TiNi2Zn in P4/mmm, no. 123 by ML-r2SCAN meta-GGA => reflectivity at 550 nm 49.2 %
La4Ga4NiAu3 in P4mm, no. 99 by ML-r2SCAN meta-GGA => reflectivity at 550 nm 55.6 %
CoAg7Ge2Te5Au in I4/mmm by ML-r2SCAN meta-GGA => reflectivity at 550 nm 49.3 %
Rh2PtSn in R-3m by ML-r2SCAN meta-GGA => reflectivity at 550 nm 61.1 %
Ni5LaAu6 in Immm by ML-r2SCAN meta-GGA => reflectivity at 550 nm 55.1 %
TaRhAl2 in P4/mmm, no. 123 by ML-r2SCAN meta-GGA => reflectivity at 550 nm 53.8 %
WGe3 in P4/mmm by ML-r2SCAN meta-GGA => reflectivity at 550 nm 57.2 %
ScOs3B4 in Cmcm by ML-r2SCAN meta-GGA => reflectivity at 550 nm 46.9 %
HfNi2P3 in I4/mmm, no. 139 by ML-r2SCAN meta-GGA => reflectivity at 550 nm 52.6 %
ZnMn4As2 in Cmmm, no. 65 by ML-r2SCAN meta-GGA => reflectivity at 550 nm 46.0 %
La2MgSb in P4/mmm, no. 123 by ML-r2SCAN meta-GGA => reflectivity at 550 nm 47.6 %
Ni5Zn2Co in I4/mmm, no. 139 by ML-r2SCAN meta-GGA => reflectivity at 550 nm 65.8 %
MnFeSi5 in P4/nmm by ML-r2SCAN meta-GGA => reflectivity at 550 nm 45.7 %
Hf2Mo2NbC5 in R3m, no. 160 by ML-r2SCAN meta-GGA => reflectivity at 550 nm 47.2 %
Ta3Ni3As11Rh2 in C2/m, no. 12 by ML-r2SCAN meta-GGA => reflectivity at 550 nm 52.3 %
Sn11BiSe14S2 in P4/mmm by ML-r²SCAN+rVV10 => reflectivity at 550 nm 52.0 %
NiV2Si2 in Immm, no. 71 by ML-r2SCAN meta-GGA => reflectivity at 550 nm 50.8 %
Sr2Co4InGe3 in P-4m2 by ML-r2SCAN meta-GGA => reflectivity at 550 nm 50.3 %
LaSc2Ag6 in P6/mmm, no. 191 by ML-r2SCAN meta-GGA => reflectivity at 550 nm 58.9 %
Nb7Ga7FeRu8Rh7 in Cm, no. 8 by ML-r2SCAN meta-GGA => reflectivity at 550 nm 55.8 %
Zr4InGaN3 in P3, no. 143 by ML-r2SCAN meta-GGA => reflectivity at 550 nm 54.3 %
Sr4Mo2Ag5 in P2/m, no. 10 by ML-r2SCAN meta-GGA => reflectivity at 550 nm 55.7 %
MnRhGa2 in P4/mmm, no. 123 by ML-r2SCAN meta-GGA => reflectivity at 550 nm 48.6 %
Mn5Zn10In6Ag3Au6 in P1, no. 1 by ML-r2SCAN meta-GGA => reflectivity at 550 nm 67.2 %
Cu2MnGa in P4/mmm by ML-r2SCAN meta-GGA => reflectivity at 550 nm 56.3 %
FeSiPd4 in P4/mmm by ML-r2SCAN meta-GGA => reflectivity at 550 nm 57.4 %
La3MgO in Pmmm by ML-r2SCAN meta-GGA => reflectivity at 550 nm 63.8 %
CaCr2GeSi in I4mm, no. 107 by ML-r2SCAN meta-GGA => reflectivity at 550 nm 48.5 %
Y3Au in Cmcm, no. 63 by ML-r2SCAN meta-GGA => reflectivity at 550 nm 54.6 %
Sr2Y7BiP8 in F222, no. 22 by ML-r²SCAN+rVV10 => reflectivity at 550 nm 33.0 %
Ni2TeO6 in I4/mmm, no. 139 by ML-r²SCAN+U => reflectivity at 550 nm 19.8 %
YAg8 in I4/mmm, no. 139 by ML-r2SCAN meta-GGA => reflectivity at 550 nm 73.1 %